## LaTe on AlGaAs2(001)
ML-r2SCAN results
interface energy: 0.17 J/m²

## CaZn$_{2}$F$_{6}$ (P-31m)
ML-r2SCAN results
electronic permittivity: 2.22

## DyMoB4 (Pbam), (010) surface, from the bulk band edges
ML-HSE06 results
remark: 4f levels left out
ionization potential: 4.62 eV

## BaSi2B2O8 (Pnma)
ML-r2SCAN results
hole mass: 12.0 m_e

## orthorhombic Sr$_{2}$PdO$_{3}$ (101) with a fcc Pd (110) overlayer
ML-r²SCAN+rVV10 with HSE06 band edges results
remark: this method failed a lab check
electron barrier: 0.72 eV

## TaNb$_{2}$WSe$_{8}$ (Imm2)
ML-r²SCAN+rVV10 results
bulk modulus: 48.0 GPa

## WTi$_{2}$ (P6$_{3}$/mmc)
ML-r²SCAN, quasi-harmonic to first order results
mean linear thermal expansion at 300 K by r2SCAN: 6.3 10⁻⁶/K

## La$_{5}$Hf$_{3}$FeAg$_{2}$Ir$_{9}$ (Pm)
ML-r2SCAN results
remark: without LO-TO splitting
highest zone-center phonon: 227 cm-1

## SrHf$_{2}$H$_{6}$ (10-13) (P-3m1)
ML-r2SCAN results
adsorption energy of H by r2SCAN: -0.61 eV

## MnNi$_{3}$Al$_{4}$ (Cmmm)
ML-r2SCAN results
estimated band gap: 0.00 eV

## CuCaF$_{7}$ (Imma)
ML-r²SCAN+U results
shear modulus: 17.1 GPa

## Cs23Ba3GdNi4F48 (P1)
ML-r²SCAN+U results
formation energy: -2.85 eV/atom

## Li$_{2}$AgBi$_{3}$Se$_{6}$ (C2/m)
ML-r2SCAN results
bulk modulus: 45.5 GPa

## MoOF$_{4}$ (I4)
ML-r²SCAN+rVV10 results
estimated band gap: 4.25 eV

## BaMg$_{2}$RaS$_{4}$ (P2/m)
ML-HSE06 results
electronic permittivity: 4.66

## LaCr on amorphous ZrO2
ML-r2SCAN results
remark: a learned potential made the glass; this method failed a lab check
effective work function: 3.57 eV

## Sc$_{3}$Au gate electrode on a-Al$_{2}$O$_{3}$
ML-r2SCAN results
remark: a learned potential made the glass
unrelaxed work of separation: 3.85 J/m²

## Rh$_{2}$VSi (Cmcm), neutral vanadium vacancy defect (Va$_\text{V}$), V-rich growth conditions
ML-r2SCAN results
formation energy: 2.20 eV

## CsMg$_{2}$Cd$_{2}$As$_{3}$ (R-3m)
ML-r²SCAN+rVV10 results
hole mass: 0.54 m_e

## C8H20N2NiO6 (P21/c)
ML-r²SCAN+rVV10 results
formation energy: -0.51 eV/atom

## amorphous (Al$_{2}$O$_{3}$)$_{0.354}$(ZrO$_{2}$)$_{0.403}$(SiO$_{2}$)$_{0.208}$(B$_{2}$O$_{3}$)$_{0.035}$
ML-r²SCAN+rVV10 results
remark: a learned potential made the glass
density: 3.74 g/cm³

## Ca$_{3}$Al$_{2}$P$_{4}$ (C2/c), Mg substitutional on Al (Mg$_\text{Al}$)
ML-r²SCAN with HSE06 band edges results
remark: further charges may be stable
transition level above valence band (0/-1): 0.03 eV

## BaIn$_{2}$Te$_{4}$ (001) (P4/nbm), from the bulk band edges
ML-HSE06 results
ionization potential: 4.33 eV

## IrVO$_{3}$ (R3c)
ML-HSE06, on the structure from r²SCAN+U results
electronic permittivity in HSE06: 10.2